Estimates, from a fitted model

Columns: ML-estimated band gap [electron-volts]; ML-estimated thermal conductivity κ [W/m·K]; ML-estimated characteristic Debye temperature [K]
Ba0.03Sr0.97Te 3.62, 4.1, 210
SrSbNO2 2.54, 2.5, 310
In9As5P4 0.81, 16, 260
Tb4GaAsS9 2.29, 0.9, 290
cubic Rb2SnI4Cl2 (#225) 1.69, 0.45, 110
CuGaSeP 1.40, 5.3, 300
NiCl1.9Br0.1 3.35, 3.1, 230
LuSc0.1Al0.9Fe2O6 2.00, 4.8, 540
K2Ti3O7 3.37, 2.8, 500
Pt0.97Pd0.03Se2 0.93, 4.9, 200
ZnFeGe2P4 1.04, 11, 420
BaCu4S2.7Se0.3 1.49, 0.61, 270
K2Ta4O11 3.94, 2.7, 380
Eu3SbS4Br 1.72, 0.9, 220
NaLiZnS0.4Se1.6 2.67, 1.5, 280
Ba0.4Sr0.6Cr2O4 2.50, 2.7, 460
trigonal Zr0.98Hf0.02S0.29Se1.71 (#164) 1.13, 4.1, 220
cubic AgBiS1.96N0.04 (#225) 0.91, 0.38, 180
K8Cd8Te9Se3 2.02, 0.60, 150
Y2Zr2O7 4.80, 2.2, 580
SiPbSe3 1.87, 0.66, 170
K3Ta3HgTe2O14 3.61, 0.9, 300
Ni2In2Te5 0.48, 3.5, 170
K0.15Na0.85CeGa4Se8 2.14, 0.9, 210